Surrogate-model predictions

Calculations on the first-neighbour pair formed by one H atom in an interstitial position and interstitial F in HfO2 in Pca21 with ML-HSE06 yield a binding energy in the neutral charge state of 4.78 eV.
Calculations on Ge on Hf's site next to Y on Hf's site in HfZrO4 in Pc (an ordered alloy) with ML-estimated HSE06 yield a binding energy when E_F lies at mid-gap of 0.19 eV.
Calculations on Ca on Al's site next to F on O's site in α-Al2O3 with ML-HSE06 yield a binding energy in the neutral charge state of 8.02 eV.
Calculations on Al on Si's site next to interstitial Cl in diamond cubic Si in Fd-3m with surrogate HSE06 yield a binding energy (positive if they attract) (Al_Si(-1) + Cl_i(+1) → Al_Si–Cl_i(0)) of 1 eV.
With estimated HSE06, we obtain for the Zr_Zn-O_i complex in cubic ZnTe a binding energy of the +2 complex of 0.35 eV.
Calculations on the C_O-Na_i pair in β-Ga2O3 in C2/m with ML-predicted HSE06 yield a binding energy for C_O(+2) + Na_i(+1) → C_O–Na_i(+3) of -0.57 eV.
Calculations on B on Zn's site next to interstitial vanadium (V, which isn't a vacancy) in wurtzite ZnO in P63mc with ML-HSE06 hybrid DFT yield a pair binding energy (positive means attraction) for neutral defects of 0.3 eV.
Calculations on the Ge_La-Fe_i pair in hexagonal La2O3 with ML-predicted HSE06 yield a complex binding energy, Ge_La(+1) + Fe_i(+2) → Ge_La–Fe_i(+3) of 0.62 eV.
With ML-predicted HSE06, we obtain for a complex of the I-on-O substitution and a vacancy on the O sublattice at nearest-neighbour separation in monoclinic ZrO2 a fixed-charge binding energy for I_O(-1) + v_O(-1) → I_O–v_O(-2) of 0.92 eV.
Calculations on copper on the gallium site neighboring vanadium in an interstitial position in zinc-blende GaAs in F4̄3m with estimated HSE06 hybrid DFT yield a binding energy (positive if they attract) (Cu_Ga(-1) + vanadium_i(+1) → Cu_Ga–vanadium_i(0)) of 1.43 eV.
Calculations on an extra Cr atom between lattice sites with the P-on-O substitution as its nearest neighbour in α-BeO with surrogate HSE06 yield a pair binding energy (P_O(-1) + Cr_i(-2) → P_O–Cr_i(-3)) of -0.2 eV.
With ML-estimated HSE06, we obtain for substitutional Ge on the Al site and P at a site normally held by N side by side in wurtzite AlN a binding energy for E_F pinned at the conduction band's bottom of 0.85 eV.
With ML-HSE06, we obtain for the Nb_B substitutional defect and a single Mg atom replacing B on neighbouring sites in cubic BN a stabilization energy of the pair in Mg_B(-1) + Nb_B(+1) → Mg_B–Nb_B(0) of 1.11 eV.
Calculations on F on N's site next to Hf on Ga's site in wurtzite GaN with surrogate HSE06 yield a binding energy evaluated at the valence band's top of -1.07 eV.
Calculations on an extra, interstitial C atom next to a Cu interstitial in 4H-SiC in P63mc with surrogate HSE06 yield a complex binding energy, C_i(-1) + Cu_i(0) → C_i–Cu_i(-1) of 2.56 eV.
Calculations on the F_Sb-V_Sb pair in zinc-blende GaSb with estimated HSE06 yield a binding energy (positive if they attract) (F_Sb(0) + v_Sb(+1) → F_Sb–v_Sb(+1)) of 0.88 eV.
Calculations on Zn occupying one Si site and substitutional Mg on the Si site on neighbouring sites in β-Si3N4 with ML-estimated HSE06 yield a binding energy (positive if they attract) (between neutral defects) of 1.01 eV.
Calculations on the first-neighbour pair formed by substitutional Na on the Cu site and substitutional Ca on the Cu site in cuprite Cu2O with ML-HSE06 yield a binding energy (positive if they attract) (Ca_Cu(+1) + Na_Cu(0) → Ca_Cu–Na_Cu(+1)) of 0.19 eV.
Calculations on Si replacing an In atom paired with Zr at a Ga site in CuAu-I ordered InGaAs2 in P-4m2 (an ordered alloy) with ML-predicted HSE06 yield a binding energy for Si_In(+1) + Zr_Ga(+1) → Si_In–Zr_Ga(+2) of -0.22 eV.
Calculations on a complex of Ag substituting for Cd and the Sc_Cd substitutional defect at nearest-neighbour separation in zinc-blende CdTe with estimated HSE06 yield an energy released by the reaction Ag_Cd(-1) + Sc_Cd(+1) → Ag_Cd–Sc_Cd(0) of 0.3 eV.
Calculations on a missing selenium atom paired with a manganese atom at an interstitial site in zinc-blende ZnSe with ML-HSE06 yield a fixed-charge binding energy for v_Se(0) + Mn_i(-1) → v_Se–Mn_i(-1) of 1.74 eV.
Calculations on substitutional O on the Se sublattice paired with substitutional Sr on the W sublattice in bulk 2H-WSe2 with surrogate HSE06 yield a binding energy of the pair in charge state -2 of 1.04 eV.
Calculations on the nearest-neighbour configuration of the Ag-on-Ge substitution and B on the Ge sublattice in SiGe, ordered as zinc blende (the real alloy is random) with ML-predicted HSE06 yield a binding energy with the Fermi level at mid-gap of 0.12 eV.
With estimated HSE06, we obtain for In at a Sn site next to Ti in place of one Sn atom in alpha-SnO a Fermi-level-dependent binding energy at the conduction band's bottom of -0.01 eV.
With estimated HSE06, we obtain for the Hf_Sn-Mo_Sn complex in rutile SnO2 in P42/mnm a binding energy (positive if they attract) (Fermi level at mid-gap) of 0.2 eV.
With ML-HSE06, we obtain for a nearest-neighbor pair of a vacancy on the Si site and a Cd_Si substitution in hafnon, HfSiO4 a binding energy (attraction positive) for Cd_Si(-2) + v_Si(0) → Cd_Si–v_Si(-2) of 0.82 eV.
With ML-predicted HSE06, we obtain for a nearest-neighbor pair of a nickel interstitial and phosphorus substituting for indium in zinc-blende InP a binding energy (positive if they attract) (P_In(+1) + Ni_i(0) → P_In–Ni_i(+1)) of 0.52 eV.
Calculations on a nearest-neighbor pair of a nickel interstitial and silicon at a germanium site in quartz-type GeO2 with ML-HSE06 yield a complex binding energy for total charge +2 of 0.02 eV.
With ML-predicted HSE06, we obtain for the first-neighbour pair formed by one Cr atom in an interstitial position and substitutional I on the O site in bixbyite In2O3 in Ia-3 a charge-conserving binding energy for I_O(+1) + Cr_i(+3) → I_O–Cr_i(+4) of -1.15 eV.
Calculations on Cd at a Si site next to a Nb atom occupying a Si site in Si2N2O in Cmc21 with surrogate HSE06 yield a binding energy (positive if they attract) (Fermi level at the conduction band's bottom) of -1.01 eV.
With ML-estimated HSE06, we obtain for a complex of substitutional nitrogen on the sulfur sublattice and scandium at a tungsten site in tungstenite (WS2) in P63/mmc a charge-conserving binding energy for N_S(0) + Sc_W(-1) → N_S–Sc_W(-1) of 0.38 eV.
Calculations on Be substituting for C and a single Fe interstitial on neighbouring sites in diamond (C) with ML-predicted HSE06 yield a binding energy evaluated at the valence band's top of 4.17 eV.